LaS5W4 (#123)
functional: ML-DFT-r2SCAN
imaginary part of the dielectric constant due to interband transitions at 5 eV: 10.5

Mn2TiTe6 (C2/m)
functional: ML-DFT-r2SCAN
imaginary part of the dielectric constant due to interband transitions at 5 eV: 6.35

Al5Bi2La4Pd2Pt (#156)
functional: ML-DFT-r2SCAN
imaginary part of the dielectric constant due to interband transitions at 5 eV: 8.5

Ba8Pd2PtRh (#65)
functional: ML-DFT-r2SCAN
imaginary part of the dielectric constant due to interband transitions at 5 eV: 2.92

Sc6Co36Ni14Sn7 (P21/m)
functional: ML-DFT-r2SCAN
imaginary part of the dielectric constant due to interband transitions at 5 eV: 6.93

ordered Zr0.75Ti0.25 (#44)
functional: ML-DFT-r2SCAN
imaginary part of the dielectric constant due to interband transitions at 5 eV: 7.75

Y2AuIn7 (P4mm)
functional: ML-DFT-r2SCAN
imaginary part of the dielectric constant due to interband transitions at 5 eV: 4.54

Ga7YbZn3 (#167)
functional: ML-DFT-r2SCAN
imaginary part of the dielectric constant due to interband transitions at 5 eV: 4.10